Crystal  Space group  Functional  Valence-band spin-splitting strength αv [eV Å]
Se₈H₁₅F₆Y₂P  P2₁/m  ML-r²SCAN + spin-orbit coupling  0.0000